Estimates for ideal, clean interfaces

a film of Na (110) on CdF$_2$ (111) (fluorite structure) was studied in estimated r2SCAN+rVV10 (remark: this method failed a lab check: a work of adhesion's change between two substrates), where its interfacial work of separation equals 2.17 J/m2.
a film of Ca (001) on BaWO$_4$ (001) (scheelite structure) was studied in estimated r2SCAN+rVV10 (remark: this method failed a lab check: a work of adhesion's change between two substrates), where its interfacial work of separation equals 0.83 J/m2.
P21/m Ir4Si5(001) on P4/mmm TiAl(110) was studied in estimated r2SCAN+rVV10, where its interfacial work of separation equals 3.5 J/m2.
a film of Pnnm Bi$_2$O$_2$S (011) on R$\bar{3}$m RbLaO$_2$ (0001) was studied in estimated r2SCAN+rVV10, where its interfacial work of separation equals 0.65 J/m2.
Within estimated r2SCAN+rVV10, a film of R$\bar{3}$m PtCoO$_2$ (0001) on P6$_3$/mmc GaSe (0001) (remark: this method failed a lab check: work of separation) is found to have an interfacial work of separation of 2.07 J/m2.
Within estimated r2SCAN+rVV10, a film of Fm$\bar{3}$m Ac (100) on Cmcm TiSi$_2$ (021) is found to have an interfacial work of separation of 2.41 J/m2.
Within estimated r2SCAN+rVV10, a film of Pnma PtSi (100) on P6/mmm La$_{10}$Si$_8$O$_3$ (10$\bar{1}$0) is found to have an interfacial work of separation of 2.62 J/m2.
Within estimated r2SCAN+rVV10, a film of I4/mcm Ni$_2$B (211) on Fm$\bar{3}$m SrO (100) (remark: this method failed a lab check: work of separation) is found to have an interfacial work of separation of 1.06 J/m2.
Within estimated r2SCAN+rVV10, a film of P6$_3$/mmc NiAs (10$\bar{1}$0) on Pnna BiTaO$_4$ (010) (remark: this method failed a lab check: work of separation) is found to have an interfacial work of separation of 0.38 J/m2.
Within estimated r2SCAN+rVV10, a film of Pm$\bar{3}$m PaIr$_3$ (110) on Fm$\bar{3}$m Al (111) is found to have an interfacial work of separation of 4.74 J/m2.
Within estimated r2SCAN+rVV10, a film of Cmcm ZrGe$_2$ (001) on Pnnm OsAs$_2$ (010) (remark: this method failed a lab check: work of separation) is found to have an interfacial work of separation of 1.93 J/m2.
Within estimated r2SCAN+rVV10, a film of P$\bar{4}$2m AgIn$_5$Se$_8$ (001) on Pm$\bar{3}$m ScF$_3$ (100) is found to have an interfacial work of separation of 0.31 J/m2.
a film of I4/mcm Mo$_5$Si$_3$ (110) on Fm$\bar{3}$m NaH (100) was studied in estimated r2SCAN+rVV10 (remark: this method failed a lab check: work of separation), where its interfacial work of separation equals 1.33 J/m2.
a film of Pm$\bar{3}$m NiAl (110) on I4/mmm Th$_2$N$_2$Te (101) was studied in estimated r2SCAN+rVV10 (remark: this method failed a lab check: work of separation), where its interfacial work of separation equals 1.16 J/m2.
a film of Pm$\bar{3}$m Cu$_3$Au (111) on P6/mmm HfB$_2$ (10$\bar{1}$1) was studied in estimated r2SCAN+rVV10, where its interfacial work of separation equals 3.21 J/m2.
a film of P2$_1$ HfZrO$_4$ (001) [ferroelectric hafnia (100)] on Cmcm Ca$_3$VN$_3$ (100) was studied in estimated r2SCAN+rVV10, where its interfacial work of separation equals 1.57 J/m2.
Within estimated r2SCAN+rVV10, a film of P6$_3$/mmc V$_2$AlC (0001) on P4$_1$2$_1$2 SiO$_2$ (101) (remark: this method failed a lab check: work of separation) is found to have an interfacial work of separation of 3.24 J/m2.
Within estimated r2SCAN+rVV10, a film of P6$_3$/mmc Ti$_2$InN (0001) on I4/m Nb$_4$N$_5$ (100) is found to have an interfacial work of separation of 4.25 J/m2.
a film of P6$_3$/mmc Ta$_3$AlC$_2$ (0001) on P4$_2$/mnm IrO$_2$ (101) was studied in estimated r2SCAN+rVV10, where its interfacial work of separation equals 5.74 J/m2.
I41/amd YSi2(103) on Cmce P(010) was studied in estimated r2SCAN+rVV10 (remark: this method failed a lab check: work of separation), where its interfacial work of separation equals 0.46 J/m2.
Within estimated r2SCAN+rVV10, Pnna GeAsSe(001) on Ibam Ba2ZnSb2(010) is found to have an interfacial work of separation of 0.52 J/m2.
Within estimated r2SCAN+rVV10, Fd-3m LiZn(100) on Pm-3m RuAl(110) is found to have an interfacial work of separation of 2.92 J/m2.
a film of Pm$\bar{3}$m NbIr$_3$ (100) on Fm$\bar{3}$m La (111) was studied in estimated r2SCAN+rVV10, where its interfacial work of separation equals 4.22 J/m2.
a film of In (101) on CdF$_2$ (111) (fluorite structure) was studied in estimated r2SCAN+rVV10 (remark: this method failed a lab check: a work of adhesion's change between two substrates), where its interfacial work of separation equals 0.57 J/m2.
Within estimated r2SCAN+rVV10, a film of Fm$\bar{3}$m TiC (100) on Fm$\bar{3}$m BaS (100) (remark: this method failed a lab check: work of separation) is found to have an interfacial work of separation of 0.71 J/m2.
Within estimated r2SCAN+rVV10, a film of Fddd RuGa$_2$ (111) on Cmce KO (110) is found to have an interfacial work of separation of 0.93 J/m2.
Within estimated r2SCAN+rVV10, a film of Pm$\bar{3}$m FeNi$_3$ (100) on Fm$\bar{3}$m BaO (100) (remark: this method failed a lab check: work of separation) is found to have an interfacial work of separation of 0.69 J/m2.
Within estimated r2SCAN+rVV10, P4/mmm NbIr(100) on Pm-3m CoGa(110) is found to have an interfacial work of separation of 4.59 J/m2.
a film of I4/mmm Y$_2$BiO$_2$ (001) on P4/nmm LiOH (001) was studied in estimated r2SCAN+rVV10 (remark: this method failed a lab check: work of separation), where its interfacial work of separation equals 0.91 J/m2.
a film of Fd$\bar{3}$m Bi$_2$Ir$_2$O$_7$ (100) on Fd$\bar{3}$m MgCu$_2$ (110) was studied in estimated r2SCAN+rVV10, where its interfacial work of separation equals 2.94 J/m2.
a film of C2 BaTi$_2$O$_5$ (10$\bar{1}$) on P4mm PbTiO$_3$ (100) was studied in estimated r2SCAN+rVV10, where its interfacial work of separation equals 1.66 J/m2.
Cmcm ScGe(010) on P42/nmc Nb4O5(100) was studied in estimated r2SCAN+rVV10, where its interfacial work of separation equals 2.41 J/m2.